Estimates, from a fitted model

Columns: ML-estimated bulk modulus [GPa]; ML-estimated melting point [kelvin]
GdAs$_{0.95}$P$_{0.05}$Te: 71 1683
ErH3NiSO7: 75 1065
Ni4Sb4.3Sn7.7: 82 914
ZnSiRuO5: 139 1474
RbI3: 6.3 519
Ba$_{0.97}$Eu$_{0.03}$HfO$_3$ (barium europium hafnium oxide): 165 2978
Nb$_{0.46}$Mo$_{0.54}$B$_2$ (niobium molybdenum boride): 288 2779
HfAg$_2$ intermetallic: 122 1557
Ag$_2$PdAlF$_7$ (silver palladium aluminum fluoride): 66 885
Ca$_3$Mo$_2$O$_7$ (calcium molybdenum oxide) (Cmc2$_1$, #36): 138 1771
In$_3$Co$_2$ intermetallic: 112 1138
Cu$_{1.17}$Pd$_{0.83}$ intermetallic: 157 1304
Sr2Zn0.8Fe0.2V0.9O6: 133 1548
Dy0.98Ce0.02: 40.9 1614
NdPSe: 79 1810
MnSi$_2$ (manganese silicide) (Pnma, #62): 152 1531